ML-r2SCAN+rVV10 predicts that a-Ta0.66Si0.34O2.061N0.179 (remark: a learned potential made the glass) has a formation energy E_f of -2.8 eV per atom. ML-r2SCAN+rVV10 gives amorphous Mo64Li36 oxynitride with 49% N (remark: a learned potential made the glass) a formation energy E_f of -1.6 eV per atom. ML-r2SCAN+rVV10 predicts that a-Sb12Te55Se33 (remark: a learned potential made the glass) has a formation energy E_f of 0.0 eV per atom. ML-r2SCAN+rVV10 gives a-Ag28Si30Te18S24 (remark: a learned potential made the glass) a formation energy E_f of -0.1 eV per atom. ML-r2SCAN+rVV10 gives a-(ZrO2)0.71(MgO)0.29 (remark: a learned potential made the glass) a formation energy E_f of -3.5 eV per atom. ML-r2SCAN+rVV10 gives a-Sn55Ge21Se24 (remark: a learned potential made the glass) a formation energy E_f of 0.0 eV per atom. ML-r2SCAN+rVV10 gives a-(In2O3)0.333(GeO2)0.427(TiO2)0.24 (remark: a learned potential made the glass) a formation energy E_f of -2.1 eV per atom. ML-r2SCAN+rVV10 predicts that amorphous K oxynitride with 9% N (remark: a learned potential made the glass) has a formation energy E_f of -1.1 eV per atom. ML-r2SCAN+rVV10 gives a-(HfO2)0.732(SiO2)0.237(Al2O3)0.031 (remark: a learned potential made the glass) a formation energy E_f of -3.5 eV per atom. ML-r2SCAN+rVV10 predicts that a-Zr0.59Hf0.22Al0.19O1.457N0.298 (remark: a learned potential made the glass) has a formation energy E_f of -3.2 eV per atom. ML-r2SCAN+rVV10 gives amorphous Sb40As31Ge29 (remark: a learned potential made the glass) a formation energy E_f of 0.1 eV per atom. ML-r2SCAN+rVV10 gives amorphous Zr59Hf27Y14 oxynitride with 42% N (remark: a learned potential made the glass) a formation energy E_f of -2.8 eV per atom. ML-r2SCAN+rVV10 gives a-In23Si22As10Te45 (remark: a learned potential made the glass) a formation energy E_f of -0.1 eV per atom. ML-r2SCAN+rVV10 gives amorphous C73Si27 at 2.208 g/cm³ (remark: a learned potential made the glass) a formation energy E_f of 0.5 eV per atom. ML-r2SCAN+rVV10 gives amorphous Pd46Ta28Hf26 oxide (remark: a learned potential made the glass) a formation energy E_f of -2.4 eV per atom. ML-r2SCAN+rVV10 gives a-Ge28Sb34Te30S8 (remark: a learned potential made the glass) a formation energy E_f of 0.1 eV per atom. ML-r2SCAN+rVV10 gives a-(HfO2)0.695(TeO2)0.253(Nb2O5)0.053 (remark: a learned potential made the glass) a formation energy E_f of -3.0 eV per atom. ML-r2SCAN+rVV10 predicts that amorphous Sb60Ga22Zn18 oxide (remark: a learned potential made the glass) has a formation energy E_f of -1.6 eV per atom. ML-r2SCAN+rVV10 predicts that a-Si0.91Bi0.09O1.676N0.186 (remark: a learned potential made the glass) has a formation energy E_f of -2.6 eV per atom. ML-r2SCAN meta-GGA predicts that amorphous Fe79B11N6Al4 (remark: a learned potential made the glass) has a formation energy E_f of 0.0 eV per atom. ML-r2SCAN meta-GGA predicts that a-Co70O13H17 (remark: a learned potential made the glass) has a formation energy E_f of -0.1 eV per atom. ML-r2SCAN+rVV10 gives amorphous Nb55La19Ti14Sb12 oxide (remark: a learned potential made the glass) a formation energy E_f of -3.0 eV per atom. ML-r2SCAN+rVV10 gives a-(SiO2)0.65(ZrO2)0.2(SnO2)0.15 (remark: a learned potential made the glass) a formation energy E_f of -2.9 eV per atom. ML-r2SCAN+rVV10 gives a-(SiO2)0.882(SrO)0.092(Al2O3)0.026 (remark: a learned potential made the glass) a formation energy E_f of -3.0 eV per atom.